ZnGa2SiAs4 [C2, #5], P on the Si site (P(Si))
functional: ML-r2SCAN with HSE06 band edges
remark: further charges may be stable
transition level above valence band (+1/0): 1.30 eV

DySbTeO6 [P-31c, #163]
functional: ML-r2SCAN+U
shear modulus: 66 GPa

Os(0001) on PdSi(111) (MnP type)
functional: ML-r2SCAN+rVV10
remark: this method failed a lab check
work of separation: 3.84 J/m²

Ba4Cu7SnGe7Pd [P-31m, #162]
functional: ML-r²SCAN
remark: without LO-TO splitting
highest zone-center phonon: 221 cm⁻¹